Values estimated by a neural network for possibly hypothetical materials (not simulated directly)

N on O's site in Ra3SrO4 [Cmmm] was studied in ML-HSE06 (remark: further charges may be stable), where its trap level Et − Ev (0/-) equals 1.94 eV.
C on O's site in Na2HfSi2O7 [P-1] was studied in ML-DD-RSH-CAM (remark: further charges may be stable), where its trap level Et − Ev (0/-) equals 5.11 eV.
Gd_Zn in Rb3ZnH5 [#140] was studied in ML-r2SCAN with HSE06 band edges (remark: further charges may be stable; 4f levels left out), where its trap level Et − Ev (0/-) equals 3.55 eV.
Ge_P in ordered GaAs0.875P0.125 [#216] was studied in ML-r2SCAN with HSE06 band edges (remark: further charges may be stable), where its trap level Et − Ev (0/-) equals 0.04 eV.
N on S's site in Cu2ZnSiTe3S [Cm] was studied in ML-HSE06 (remark: further charges may be stable), where its trap level Et − Ev (0/-) equals 0.02 eV.
Within ML-r2SCAN with HSE06 band edges, Sn_Bi in Bi3(TeO6)(BO3) [#173] (remark: further charges may be stable) is found to have a trap level Et − Ev (0/-) of 2.16 eV.
N on O's site in GeO2 [Pbcn] was studied in ML-HSE06 (remark: further charges may be stable), where its trap level Et − Ev (0/-) equals 2.83 eV.
Br_Te in Al2Te3 [#9] was studied in ML-r2SCAN+rVV10 with HSE06 band edges (remark: further charges may be stable), where its trap level Et − Ev (0/-) equals 1.66 eV.
S on P's site in RuAsP [Pmn21] was studied in ML-r2SCAN with HSE06 band edges (remark: further charges may be stable), where its trap level Et − Ev (0/-) equals 0.97 eV.
Within ML-HSE06, W_Te in MgWTeO6 [#18] (remark: further charges may be stable) is found to have a trap level Et − Ev (0/-) of 3.77 eV.
Within ML-DD-RSH-CAM, Ge_Mg in AgMg2AlSe4 [#121] (remark: further charges may be stable) is found to have a trap level Et − Ev (0/-) of 3.34 eV.
Pm_Cu in CuF2 [#225] was studied in ML-DD-RSH-CAM (remark: further charges may be stable; 4f levels left out), where its trap level Et − Ev (0/-) equals 6.52 eV.
V_Pa in ordered Sr1.5Ca0.5PaN3 [#12] was studied in ML-HSE06 (remark: further charges may be stable), where its trap level Et − Ev (0/-) equals 1.20 eV.
Within ML-HSE06, V_Ga in Li10Mg4ZnGa2S13 [#11] (remark: further charges may be stable) is found to have a trap level Et − Ev (0/-) of 1.61 eV.
H_i in LaPuO2Br2 [#99] was studied in ML-r2SCAN with HSE06 band edges (remark: further charges may be stable), where its trap level Et − Ev (0/-) equals 2.23 eV.
As on Se's site in YAuSe2 [C2/m] was studied in ML-r2SCAN with HSE06 band edges (remark: further charges may be stable), where its trap level Et − Ev (0/-) equals 0.43 eV.